Machine-learning estimates for real and hypothetical materials.

We ran ML-DFT-r2SCAN on CuNb(PO4)2 (P2_1/m) and found that its stiffness coefficient c13 is 23 GPa.
When Fe2SiSe4 (Pnma) is calculated with ML-DFT-r2SCAN, the stiffness coefficient c13 is 38 GPa.
When Y12Ti9Cr2S21 (C2) is calculated with ML-r2SCAN+rVV10, the stiffness coefficient c13 is 60 GPa.
When BaMg2S3 (C2/m) is calculated with ML-r2SCAN+rVV10, the stiffness coefficient c13 is 35 GPa.
We ran ML-DFT-r2SCAN on HfThMnGa4Pt (P-4m2) and found that its stiffness coefficient c13 is 88 GPa.
When DyMg2Sc10Ge2Bi2 (C2) is calculated with ML-DFT-r2SCAN, the stiffness coefficient c13 is 35 GPa.
When ZnRu3B2 (P6/mmm) is calculated with ML-DFT-r2SCAN, the stiffness coefficient c13 is 168 GPa.
When Sm2HfPd3Ge4 (P-4m2) is calculated with ML-DFT-r2SCAN, the stiffness coefficient c13 is 97 GPa.
When Eu2MnCoSi2 (P1) is calculated with ML-DFT-r2SCAN, the stiffness coefficient c13 is 28 GPa.
When ZrSn2Sb2Se9 (C2/m) is calculated with ML-r2SCAN+rVV10, the stiffness coefficient c13 is 17 GPa.
We ran ML-DFT-r2SCAN on Cr5Ge3C (P63/mcm) and found that its stiffness coefficient c13 is 48 GPa.
When CaSb2O6 (Pnma) is calculated with ML-DFT-r2SCAN, the stiffness coefficient c13 is 87 GPa.
When Mg4NiRh6As6 (I-4m2) is calculated with ML-DFT-r2SCAN, the stiffness coefficient c13 is 111 GPa.
When Na3NbMg2O6 (C2/m) is calculated with ML-DFT-r2SCAN, the stiffness coefficient c13 is 46 GPa.
We ran ML-DFT-r2SCAN on La3Cu4C2 (C2/m) and found that its stiffness coefficient c13 is 57 GPa.
When NaNb2AsS10 (Pc) is calculated with ML-DFT-r2SCAN, the stiffness coefficient c13 is 11 GPa.